Predictions of a model fitted to DFT for real and hypothetical materials

Formula, Symmetry, System, Functional, γ_surf [J m-2]
orthorhombic Y3AlS6, "Cmc2_1, no. 36", (110) surface, ML-r2SCAN+rVV10, 0.8
Ba6RuSe5, Pmm2, (010) surface, ML-DFT (r2SCAN), 0.4
SrGe5P3Ir5, P-4m2, (210) surface, ML-r2SCAN+rVV10, 1.7
hexagonal Rh5Ir3, "P6_3/mcm, no. 193", (10-12) surface, ML-DFT (r2SCAN), 2.5